According to ML-r2SCAN with hybrid band edges, the amorphous Sm₀.₈Al₀.₂O₁.₅/GaN interface (remark: a learned potential made the glass; this method failed a lab check; 4f levels left out) has an electron barrier height of 1.52 eV. At the ML-r²SCAN level, Pt₂Sn₃ on top of InGaP₂(001) shows a specific interfacial energy of 0.76 J/m2. According to ML-r²SCAN, the (211̄) surface of RaSe₂C₂N₂ (space group C2/c) has an ionization potential (IP) of 6.33 eV. According to ML-r²SCAN, scandium rhenium carbide (Sc₈ReC₆) (space group Pmna) has a bare plasma frequency ωpl of 1.55 eV. According to ML-r²SCAN, RuSbAs (space group Pmn21) has a CBM effective mass of 0.80 mₑ. At the ML-r2SCAN+rVV10 level, amorphous (ZrO₂)₀.₅₄(SiO₂)₀.₃₁(WO₃)₀.₁(SnO₂)₀.₀₅ (remark: a learned potential made the glass) shows a density of 4.63 g/cm³. According to ML-r²SCAN, ZrCr₂ on top of InGaAs₂(110) has a specific interfacial energy of -0.03 J/m2. At the ML-r²SCAN level, ZrH on top of InGaAs₂(110) shows a specific interfacial energy of -0.44 J/m2. At the ML-HSE level, cerium nickel germanide (CeNiGe) (space group P6₃/mmc) shows a predicted energy gap of 0.00 eV. At the ML-r2SCAN+rVV10 level, C₄H₁₀HgPd₂ (space group C2/c) shows a CBM effective mass of 0.82 mₑ. According to ML-r²SCAN, Y₃Au₂ on top of AlN(101̄0) has a specific interfacial energy of 1.00 J/m2. According to ML-r2SCAN+rVV10 with HSE06 band edges, the corundum-structured Ga₂O₃(0001)/Ce(001) interface has an Ec − EF at the interface of 0.31 eV. According to ML-r²SCAN, Sc₅Ga₂NiPd₂ intermetallic (space group P4/mbm) has a bare plasma frequency ωpl of 2.85 eV. According to ML-r²SCAN, Ti18Al10NiC5 (space group R-3m) has a predicted energy gap of 0.00 eV. At the ML-r2SCAN+rVV10 level, the AlB2-type YSi₂(101̄0)/hexagonal CdS(112̄0) interface (remark: this method failed a lab check) shows a work of separation per unit area of 0.64 J/m2. At the ML-r2SCAN with HSE06's shift level, amorphous Ni86B14 oxynitride with 22% N (remark: a learned potential made the glass; this method failed a lab check) shows a predicted band gap energy by the Tauc method of 3.41 eV. According to ML-r2SCAN+rVV10, a neutral Te vacancy in ScAgTe2 (space group P-421m) (Te-rich) has a ΔEf of 2.56 eV. According to an ML model of a dielectric-dependent hybrid + SOC, KTaO₃/LaGa₀.₅Sc₀.₅O₃ (substrate: BaZrO₃(001)) (remark: this method failed a lab check) has a ΔEv (first layer relative to the second layer) of 0.20 eV. According to ML-r2SCAN+rVV10 with HSE06 band edges, tetragonal MoO₂(100) on a Zn₃P₂(100) substrate (remark: this method failed a lab check) has an Ec − EF at the interface of 0.94 eV. At the ML-r²SCAN level, the (011̄5) surface of yttrium thorium nitride (Y₂Th₂N₃) (space group R3̄m) shows a r²SCAN adsorption energy of H of -1.20 eV. At the ML-r²SCAN level, ordered Ca₂Sn₁.₅Ge₁.₅TePd₄ (space group P2₁/m) shows a heat of formation of -0.75 eV/atom. At the ML-r²SCAN level, Hf₅Zr₂ intermetallic (space group R3) shows a bare plasma frequency ωpl of 2.88 eV. According to ML-r2SCAN+rVV10, monolayer PtSe2 on Al(111) has a work per unit area to rigidly separate the interface of 0.68 J/m2. According to ML-r2SCAN+rVV10, the Cd(0001)/1L-Bi₂Se₃ junction has a work per unit area to rigidly separate the interface of 0.49 J/m2.